Nb3Cu on an a-ZrO2 substrate; ML-r2SCAN (remark: a learned potential made the glass; this method failed a lab check); metal gate effective work function 4.0 eV
amorphous Ag54Ba46 oxide; ML-r2SCAN+rVV10 (remark: a learned potential made the glass); Young's modulus 44 GPa
KFeSiO4 (P21, monoclinic); ML-r2SCAN+U (remark: without LO-TO splitting); highest Γ-point phonon frequency 1038 cm⁻¹
KNa2FeSe2O9 (C2/c), neutral Na vacancy, Na-rich; ML-r2SCAN; defect formation energy 5.1 eV
tellurium dioxide (010) (C2/c, monoclinic), from the bulk band edges; ML-r2SCAN; valence band maximum below the vacuum level 5.8 eV
TiNb6Mo5 (Cmmm, orthorhombic); ML-r2SCAN; unscreened plasma frequency 5.6 eV
Zr6FeAl2/silicon(001) interface, with Ba segregation; ML-r2SCAN with HSE06 band edges (remark: this method failed a lab check); n-type barrier height 0.2 eV
Y8NbCo3Cu2 (R3m, rhombohedral); ML-r2SCAN; estimated band gap E_g 0.0 eV
Cs3La2AuS4 (P21/m, monoclinic), vacancy-mediated lanthanum self-diffusion, ion charge: 1, path: the easiest; ML-r2SCAN+rVV10 on a learned potential's paths; migration energy ΔE_m 1.8 eV
monolayer InSe on Tl(0001); ML-r2SCAN+rVV10; work of adhesion W_adh for rigid separation 0.4 J m-2
CdTi2Te3 (P21212, orthorhombic); ML-r2SCAN; formation energy -0.7 eV atom⁻¹
tungsten(110)/single-layer titanium trisulfide contact; ML-r2SCAN+rVV10 with HSE06 band edges (remark: this method failed a lab check); n-type barrier height -0.1 eV
La2FeN3 (Immm, orthorhombic); ML-r2SCANh; high-frequency dielectric constant 11
BaSnO2 (P21/m, monoclinic); ML-r2SCAN; high-frequency dielectric constant ε_∞ (r2SCAN) 5.0
a-In-Sb (43 at.% Sb, balance In); ML-r2SCAN+rVV10 (remark: a learned potential made the glass); per-atom formation energy 0.0 eV atom⁻¹
strontium zirconate/Y0.5La0.5Sc0.75Lu0.25O3 interface on a (001) YInO3 substrate; an ML model of a dielectric-dependent hybrid+SOC (remark: this method failed a lab check); conduction band offset ΔE_c (positive if lower in SrZrO3) 1.1 eV
Sr2CaLa (P4mm); ML-r2SCAN; formation energy 0.1 eV atom⁻¹
H9C8N3 (P-1, triclinic); ML-r2SCAN+rVV10; hole eff. mass 5 m_0
CuPb2Te3 (P-31m), (2-1-12) surface; ML-r2SCAN+rVV10; surface energy γ 0.3 J m-2
2L-CrAs; ML-r2SCAN+rVV10 (remark: this method failed a lab check); work of adhesion (W_ad) 0.42 J m-2
Sr0.5Pb0.5Zr0.75Ti0.25O3/potassium tantalate interface on a (001) BaSnO3 substrate; an ML model of a dielectric-dependent hybrid+SOC (remark: this method failed a lab check); valence band offset ΔE_v (positive if lower in KTaO3) 0.7 eV
SrGa2F8 (C2/m), at 300 K; ML-r2SCAN; isotopically pure lattice thermal conductivity 2.4 W/(m·K)
SnGe3O8 (Immm), neutral O vacancy, O-rich; ML-r2SCAN; defect formation energy 4.3 eV
Sr3Ca4Ag4 (Immm, orthorhombic); ML-r2SCAN; shear modulus 10 GPa
LiSrScF6 (P21/c); ML-HSE06; high-frequency dielectric constant 2.1
SrSn0.75Ti0.25O3/lead titanate interface on a (001) SrTiO3 substrate; an ML model of a dielectric-dependent hybrid+SOC (remark: this method failed a lab check); valence band offset ΔE_v (positive if lower in PbTiO3) -1.6 eV
La3MgCu5 (P63/mcm); ML-r2SCAN; formation energy -0.1 eV atom⁻¹
rhenium monosilicide/InGaAs2(001) interface; ML-r2SCAN with HSE06 band edges (remark: this method failed a lab check); n-type barrier height 0.0 eV
ditantalum boride/AlGaN2(000-1) interface; ML-r2SCAN; interface energy per unit area 1.4 J m-2
RbSn2Br5 (110) (I4/mcm, tetragonal); ML-r2SCAN+rVV10; surface energy γ 0.2 J m-2
CsBaNbSe4 (P21/m, monoclinic); ML-r2SCAN; high-frequency dielectric constant 4.7
Na3AuF8 (C2/c, monoclinic); ML-r2SCAN; conduction-band effective mass 6 m_0